Properties predicted by machine learning for materials that may not exist (not first-principles results)

| compound | symmetry | functional | result |
|---|---|---|---|
| CoNi2Mg3 | P4/mmm | ML-DFT-r2SCAN | real relative permittivity (n² − k²) at 633 nm -8.1 |
| dimolybdenum boride | Cmcm | ML-DFT-r2SCAN | lowest Drude plasma frequency 4.57 eV |